Output of a DFT surrogate for materials that may not exist (not first-principles results).

LuNbO4 (010) on top of SrO (100) | ML-r2SCAN+rVV10 (remark: this method failed a lab check) | work of separation 0.89 J/m²
FeP2 (101) on top of cubic Ti (100) | ML-r2SCAN+rVV10 (remark: this method failed a lab check) | work of separation 4.92 J/m²
Co2FeAl (110) on top of ZnTe (100) | ML-r2SCAN+rVV10 (remark: this method failed a lab check) | work of separation 1.62 J/m²
NdPO4 (001) on top of NiBr2 (0001) | ML-r2SCAN+rVV10 (remark: this method failed a lab check) | work of separation 0.30 J/m²
Bi2OS2 (001) on top of Mg3Nb6O11 (01-12) | ML-r2SCAN+rVV10 (remark: this method failed a lab check) | work of separation 1.56 J/m²
MgPd (100) on top of BaGeF6 (10-10) | ML-r2SCAN+rVV10 (remark: this method failed a lab check) | work of separation 0.51 J/m²
RuSe2 (100) on top of hexagonal YSe (0001) | ML-r2SCAN+rVV10 (remark: this method failed a lab check) | work of separation 2.77 J/m²
SrHfO3 (001) on top of LaZn (110) | ML-r2SCAN+rVV10 (remark: this method failed a lab check) | work of separation 1.93 J/m²
FePt (001) on top of Y3TaO7 (110) | ML-r2SCAN+rVV10 (remark: this method failed a lab check) | work of separation 1.86 J/m²
MgTiO3 (0001) on top of SnF4 (001), lattice match 2 | ML-r2SCAN+rVV10 (remark: this method failed a lab check) | work of separation 0.39 J/m²
BaTiF6 (11-20) on top of CdCN2 (01-12) | ML-r2SCAN+rVV10 (remark: this method failed a lab check) | work of separation 0.35 J/m²
Cs2HgO2 (001) on top of MnPt (110) | ML-r2SCAN+rVV10 (remark: this method failed a lab check) | work of separation 0.55 J/m²